Calculated results with some random noise added

| Formula | Space group | System | Method | Remark | Result |
|---|---|---|---|---|---|
| low quartz (silicon(IV) oxide) | - | N incorporated on the O sublattice neighboring Mg incorporated on the Si sublattice (N_O–Mg_Si) | approximate HSE | Mg_Si–N_O can rearrange into a lower defect; the host may rearrange around Mg_Si(0) | E_bind (positive means attraction) for Mg_Si⁰ + N_O⁰ -> (Mg_Si–N_O)⁰ 2.67 eV |
| alpha-Al2O3 | R-3c | N on O's site next to a vacancy of Al | approximate HSE | N_O–v_Al(+2) can rearrange into a lower defect; N_O–v_Al can rearrange into a lower defect; v_Al can rearrange into a lower defect | E_bind (positive means attraction) for N_O⁺² + Va_Al⁰ -> (N_O–Va_Al)⁺² 5.8 eV |